crystal  theory  remark  electron barrier from the first layer into the second [eV]
interface of Si1−xGex (x = 0.75) with Si0.46875Ge0.40625Sn0.125 grown on Si0.5Ge0.5(001)  ML-HSE06+SOC  this method failed a lab check  -0.15
interface of AlP1−xSbx (x = 0.1875) with aluminum phosphide grown on GaAs(001)  ML-HSE06+SOC  this method failed a lab check  -0.14
interface of Al0.5Ga0.5P0.8125Sb0.1875 with gallium arsenide grown on GaAs(001)  ML-HSE06+SOC  this method failed a lab check  -0.03
AlSb/In0.625Al0.375As0.875P0.125 on AlAs0.25Sb0.75(001)  ML-HSE06+SOC  this method failed a lab check  -0.79
Si0.125Ge0.875/Si0.0625Ge0.84375Sn0.09375 on Si0.75Ge0.25(001)  ML-HSE06+SOC  this method failed a lab check  -0.06
interface of InxAl1−xAs (x = 0.75) with magnesium selenide grown on InP(001)  ML-HSE06+SOC  this method failed a lab check  0.81
interface of GaAs1−xSbx (x = 0.625) with InAs1−xPx (x = 0.9375) grown on In0.25Ga0.75As(110)  ML-HSE06+SOC  this method failed a lab check  -0.22
interface of InxAl1−xAs (x = 0.75) with In0.5Al0.5As0.75Sb0.25 grown on GaP(001)  ML-HSE06+SOC  this method failed a lab check  0.14
interface of Si1−xSnx (x = 0.125) with Si1−xSnx (x = 0.09375) grown on Si(001)  ML-HSE06+SOC  this method failed a lab check  0.00
interface of Al0.75Ga0.25As0.1875P0.8125 with AlxGa1−xP (x = 0.8125) grown on GaP(001)  ML-HSE06+SOC  this method failed a lab check  -0.04
interface of InxGa1−xAs (x = 0.5) with aluminum arsenide grown on GaSb(001)  ML-HSE06+SOC  this method failed a lab check  0.70
interface of InxGa1−xAs (x = 0.6875) with MgSe1−xTex (x = 0.3125) grown on ZnSe0.3125Te0.6875(001)  ML-HSE06+SOC  this method failed a lab check  1.30
interface of Si1−xGex (x = 0.34375) with Si1−xGex (x = 0.84375) grown on Si(001)  ML-HSE06+SOC  this method failed a lab check  0.21
interface of CdS1−xSex (x = 0.6875) with ZnS1−xTex (x = 0.8125) grown on In0.9375Al0.0625As(001)  ML-HSE06+SOC  this method failed a lab check  1.06
GaAs0.75Sb0.25/Al0.4375Ga0.5625As0.9375Sb0.0625 on GaAs(001)  ML-HSE06+SOC  this method failed a lab check  0.29
interface of Si1−xGex (x = 0.90625) with ZnS1−xTex (x = 0.3125) grown on GaSb(001)  ML-HSE06+SOC  this method failed a lab check  0.51
interface of InxGa1−xAs (x = 0.375) with InxAl1−xP (x = 0.3125) grown on Zn0.25Mg0.75S(001)  ML-HSE06+SOC  this method failed a lab check  0.28
interface of In0.125Al0.25Ga0.625N with gallium nitride grown on AlN(0001)  ML-HSE06+SOC  this method failed a lab check  0.15
interface of InxAl1−xAs (x = 0.5) with AlP1−xSbx (x = 0.25) grown on GaAs(001)  ML-HSE06+SOC  this method failed a lab check  -0.24
interface of In0.125Ga0.875As0.125Sb0.875 with AlxGa1−xSb (x = 0.6875) grown on CdS0.25Te0.75(001)  ML-HSE06+SOC  this method failed a lab check  0.76
interface of Al0.375Ga0.625P0.6875Sb0.3125 with aluminum arsenide grown on GaAs(110)  ML-HSE06+SOC  this method failed a lab check  -0.13
interface of CdS1−xSex (x = 0.4375) with Cd0.875Mg0.125S0.6875Se0.3125 grown on CdS0.5625Te0.4375(110)  ML-HSE06+SOC  this method failed a lab check  0.11
In0.5Ga0.5As/In0.875Ga0.125As0.25P0.75 on GaAs(001)  ML-HSE06+SOC  this method failed a lab check  0.12
interface of ZnxCd1−xSe (x = 0.8125) with Si1−xGex (x = 0.71875) grown on AlAs(110)  ML-HSE06+SOC  this method failed a lab check  0.06
interface of In0.4375Al0.5Ga0.0625As with In0.0625Ga0.9375As0.8125P0.1875 grown on AlAs(110)  ML-HSE06+SOC  this method failed a lab check  -0.06
interface of gallium nitride with In0.1875Al0.25Ga0.5625N grown on In0.375Ga0.625N(0001)  ML-HSE06+SOC  this method failed a lab check  -0.08
interface of In0.1875Ga0.8125As0.6875Sb0.3125 with In0.4375Al0.5625As0.75Sb0.25 grown on InP(001)  ML-HSE06+SOC  this method failed a lab check  0.41
interface of gallium antimonide with Hg0.1875Zn0.5625Cd0.125Mg0.125Se grown on GaSb(001)  ML-HSE06+SOC  this method failed a lab check  -0.50
Al0.0625Ga0.9375As0.4375Sb0.5625/In0.1875Al0.8125As on GaSb(001)  ML-HSE06+SOC  this method failed a lab check  0.34
In0.4375Ga0.5625As/GaAs0.75Sb0.25 on InP(110)  ML-HSE06+SOC  this method failed a lab check  0.17
interface of Zn0.5625Mg0.4375S0.6875Se0.3125 with Al0.5625Ga0.4375As0.625Sb0.375 grown on InP(001)  ML-HSE06+SOC  this method failed a lab check  0.28
interface of InxAl1−xP (x = 0.0625) with In0.25Ga0.75As0.75Sb0.25 grown on InP(001)  ML-HSE06+SOC  this method failed a lab check  -0.11